Surrogate-model predictions

[estimated hybrid DFT (HSE06)] SiC (space group P63mc), Ru migration by the vacancy mechanism, 4H, on Si's site, paired with a vacancy of Si, charge +4: migration barrier = 5.47 eV
[ML-DFT (r2SCAN)] tetragonal zirconium(IV) oxide (space group P4_2/nmc, tetragonal), interstitial Mo diffusion, net charge 0: migration barrier = 1.84 eV
[ML-predicted DFT (r2SCAN)] monoclinic hafnium(IV) oxide (space group P2_1/c, monoclinic), interstitial W diffusion, singly positive: migration barrier = 2.96 eV
[ML-predicted DFT (r2SCAN)] gallium mononitride, interstitial Te diffusion, net charge +4: migration barrier = 1.76 eV